# A fitted model's guesses for real and hypothetical materials (not first-principles results)

Mg2AuB2 (#166) / ML-DFT-r2SCAN / phonon-limited resistivity at 300 K 9.8 μΩ cm
TiIn2Ge (P4/mmm), (111) surface / ML-DFT-r2SCAN / adsorption energy of N by r2SCAN -0.54 eV
Hf3Nb/amorphous HfSiO4 interface, interfacial oxygen 4.5 nm⁻² / ML-DFT-r2SCAN (remark: a learned potential made the glass) / unrelaxed work of separation 2.32 J/m²
ordered MoSe1.5S0.5 (#156), point defect I(S), in the growth regime where the defect forms most readily / ML-r²SCAN+rVV10 with HSE06 band edges (remark: further charges may be stable) / formation energy with Fermi level in mid gap 1.80 eV
K4NbSiAtO6(01-15) slab (#166) / ML-r²SCAN+rVV10 / ionization energy 3.38 eV
Li4Zr10O7 (P-31m), (0001) surface / ML-DFT-r2SCAN / surface energy 0.55 J/m2
Ca6HfO8 (#225) / ML-DFT-r2SCAN / electronic permittivity 3.36
film of Ba(110) on CoO-terminated PtCoO2(01−11) (delafossite type) / ML-r²SCAN+rVV10 (remark: this method failed a lab check) / work of separation 2.92 J/m²
amorphous Si51Al32C17 oxide / ML-r²SCAN+rVV10 (remark: a learned potential made the glass) / formation energy -2.90 eV/atom
Fm-3m Co(100)/P4/nmm InBi(001) / ML-r²SCAN+rVV10 (remark: this method failed a lab check) / work of separation 1.77 J/m²
amorphous Hf46Si31La15Bi8 oxide / ML-r²SCAN+rVV10 (remark: a learned potential made the glass) / Young's modulus 96 GPa
Ni2InCr3S8 (#166) / ML-r²SCAN+rVV10 / formation energy -0.82 eV/atom
C5H13ClN2O2 (P21), N vacancy / ML-r²SCAN with HSE06 band edges (remark: further charges may be stable) / transition level above valence band (+1/0) 2.20 eV
ZnO(10-10)–ZrSi2 interface / ML-DFT-r2SCAN / interface energy -1.49 J/m²
junction between InxAl1−xAs (x = 0.8125) and InxGa1−xAs (x = 0.0625) grown on GaAs(001) / ML-HSE06 + spin-orbit coupling (remark: this method failed a lab check) / electron barrier from the first layer into the second 0.24 eV
Fe dissolved in Ti at 700 K / ML-DFT-r2SCAN / free energy of segregation to grain boundaries -0.38 eV
K6NiAsP2Au2 (#1), absolute temperature 300 K / ML-r²SCAN+rVV10 / isotopically pure lattice thermal conductivity 0.64 W/(m K)
Sc4RhCu3 (#229) / ML-DFT-r2SCAN / predicted band gap 0.00 eV
SnPd5Pt5Rh (P4) / ML-PBEsol + spin-orbit coupling / phonon-limited resistivity at 300 K 28.0 μΩ cm
Y4InSi (P21/m) / ML-DFT-r2SCAN / phonon-limited resistivity at 300 K 151 μΩ cm
DyNiSi2 (Cmcm) / ML-DFT-r2SCAN (remark: 4f levels left out) / predicted band gap 0.00 eV
a-Ti0.43Sr0.29Nb0.19Zr0.09O1.805 / ML-DFT-r2SCAN (remark: a learned potential made the glass) / static dielectric constant 20.7
F-43m GaSb(110) on P21 Te2O5(001) / ML-r²SCAN+rVV10 (remark: this method failed a lab check) / work of separation 0.84 J/m²
LaScY2Si2 (#164) / ML-DFT-HSE06 / predicted band gap 0.00 eV
a-Al49H39O12 (mass density 1.941 g cm⁻³) / ML-r²SCAN+rVV10 (remark: a learned potential made the glass) / Young's modulus 78 GPa
Cr2RuAu3 (#123), Cr–Ru exchange defect, charge: 0 / ML-DFT-r2SCAN / energy to exchange two nearby atoms 0.17 eV
junction between GaAs1−xSbx (x = 0.8125) and InxGa1−xP (x = 0.875) grown on InAs(001) / ML-HSE06 + spin-orbit coupling (remark: this method failed a lab check) / hole barrier from the first layer into the second 0.72 eV
ScIrCu(0 0 1) slab (#63) / ML-DFT-r2SCAN / surface energy 1.86 J/m2
Sr2CaIn2As4 (C2/m) / ML-r²SCAN+rVV10 / mean electron effective mass 0.276 m_e
HfTh2SiTe4Se4S4(0 1 0) slab (#8) / ML-r²SCAN+rVV10 / surface energy 0.54 J/m2
Ge(111)–Ta2AlC interface / ML-r²SCAN with HSE06 band edges (remark: this method failed a lab check) / electron barrier 0.48 eV
Sr3(BO3)P (#194) / ML-DFT-r2SCAN / mean lattice thermal conductivity with one isotope of each element at 300 K by the Boltzmann equation in r2SCAN 3.09 W/(m K)